| Crystal | Space group | System | Functional | Remark | Result |
|---|---|---|---|---|---|
| SrZn₂(AsO₄)₂ | P2₁/c | Co atom occupying a Zn lattice site (CoZn), in the growth limit that most favours this defect | ML-r2SCAN with HSE06 band edges | further charges may be stable | midgap formation energy 0.15 eV |
| ML WS₂ in contact with TiN(100) | - | - | ML-r2SCAN+rVV10 with HSE06 band edges | this method failed a lab check | electron Schottky barrier 0.12 eV |